SmZr10Si8B4 [P4/mbm, no. 127] by ML-r2SCAN -> interband contribution to ε2 at 1.5 eV 20
Y2Cu4ZnSi3 [P-4m2, no. 115] by ML-r2SCAN -> interband contribution to ε2 at 1.5 eV 14
Cd4MnNb3N8 [R-3m] by ML-r2SCAN -> interband contribution to ε2 at 1.5 eV 4.2
Sr2Pt3 [Cmce, no. 64] by ML-r2SCAN -> interband contribution to ε2 at 1.5 eV 16
Sc3Pd2F3 [P-62m, no. 189] by ML-r2SCAN -> interband contribution to ε2 at 1.5 eV 7
La3FZn [Pmm2] by ML-r2SCAN -> interband contribution to ε2 at 1.5 eV 27
Rh7Sn3 [C2/m, no. 12] by ML-r2SCAN -> interband contribution to ε2 at 1.5 eV 42
Mg3Ni9C2P [P-3m1] by ML-r2SCAN -> interband contribution to ε2 at 1.5 eV 21
CuAgTa2 [I-4m2, no. 119] by ML-r2SCAN -> interband contribution to ε2 at 1.5 eV 28
Ti2MnNiGe2 [P21/m, no. 11] by ML-r2SCAN -> interband contribution to ε2 at 1.5 eV 27
Y7Co6Sn23 [P-3m1, no. 164] by ML-r2SCAN -> interband contribution to ε2 at 1.5 eV 38
Mg3Zr4Zn9Au8 [Pmmm] by ML-r2SCAN -> interband contribution to ε2 at 1.5 eV 25
MnCuAuV [F-43m] by ML-r2SCAN -> interband contribution to ε2 at 1.5 eV 20
CuPdGe2 [Pmc21, no. 26] by ML-r2SCAN -> interband contribution to ε2 at 1.5 eV 31
Mg15Zn6Ge10Sb10Pd4 [I-43m, no. 217] by ML-r2SCAN -> interband contribution to ε2 at 1.5 eV 14
LaRhZnSi2 [I-4m2, no. 119] by ML-r2SCAN -> interband contribution to ε2 at 1.5 eV 17